Output of a DFT surrogate for possibly hypothetical materials (not first-principles results):

We ran ML-r2SCAN+rVV10 on P6/mmm LaGa2(10-12) on P63/m Si3N4(10-10) and found that its shortest distance across is 2.2 Å.